| compound | method | remark | valence band offset of Ba0.5Ca0.5Zr0.75Ge0.25O3 with respect to KNbO3 [eV] |
|---|---|---|---|
| Ba0.5Ca0.5Zr0.75Ge0.25O3/KNbO3 on Ba0.5Ca0.5Zr0.5Hf0.5O3(001) | an ML model of a dielectric-dependent hybrid + SOC | this method failed a lab check | -0.61 |